The numbers that follow are not calculations or measurements: all are machine-learned estimates of what the specified method would give. Some random noise has been added.

The estimated HSE06 functional places the capture energy (drop in energy on adding one neutral interstitial to the neutral cluster) for interstitial Mo bound to the InV complex in Ge at 2.21 eV.
The estimated HSE06 number for the binding energy (neutral pair relative to its separate neutral parts, positive if bound) of a pair of adjacent defects in Si comprising a single Y atom replacing Si and a single Na interstitial is 2.0 eV.
For Si containing one Li atom in an interstitial position attached to a complex of one vacancy and two As on adjoining lattice sites (remark: all defects neutral), the binding energy of the added interstitial expected from estimated HSE06 is about 1.99 eV.
Question: For the Na_i defect trapped by a vacancy with three Mg on neighbouring lattice sites in Si (remark: all defects neutral), what is the interstitial trapping energy in estimated HSE06? Answer: about 1.9 eV.
For interstitial W immediately neighbouring Bi on the Si sublattice in SiGe, the neutral complex binding energy expected from estimated HSE06 is -0.30 eV.
The incremental binding energy (separate cluster and interstitial minus the combined complex, all neutral) obtained with estimated HSE06 for a single Au interstitial attached to a complex of one vacancy and two Bi on adjoining lattice sites in silicon is 4.0 eV.
The value we adopt for the estimated HSE06 neutral-pair binding energy (positive when the pair is more stable than its separate neutral parts) of silicon containing the Pd_i defect and Sb substituting for Si as nearest neighbours is -0.1 eV.
In estimated HSE06, the incremental binding energy (separate cluster and interstitial minus the combined complex, all neutral) associated with an extra Ta atom between lattice sites attached to a vacancy decorated with one Al on adjacent substitutional sites in silicon is 2.5 eV.
According to estimated HSE06, the stepwise interstitial binding energy for a vacancy whose nearest neighbours include one B in Ge (Fd-3m) with Ag at an interstitial site attached (remark: all defects neutral) equals about 3.96 eV.
The estimated HSE06 functional places the pair stabilization energy (energy saved by combining two neutral defects into a neutral complex) for Mo on a host lattice site as a nearest neighbour of a substitutional Mn atom in silicon at 2.1 eV.
Entry for one Pt atom in an interstitial position attached to a monovacancy with three Sb substituted in its first shell in Si (Fd-3m): estimated HSE06 trapping energy (energy released when the neutral cluster binds one more neutral interstitial) = 2.45 eV.
Note that the estimated HSE06 defect binding energy (pair and separate parts all uncharged, positive means bound) for Ba occupying one Si site with an interstitial Ag atom as its nearest neighbour in Si (Fd-3m) is 2.5 eV.
With the estimated HSE06 functional, the defect binding energy (pair and separate parts all uncharged, positive means bound) for Ge with a single Cr interstitial sitting right next to the Ti interstitial works out to 1.4 eV.
System: Ge (Fd-3m) containing the Si_Ge substitutional defect and a substitutional Cr atom as nearest neighbours; functional: estimated HSE06; neutral-state binding energy: 0.0 eV.
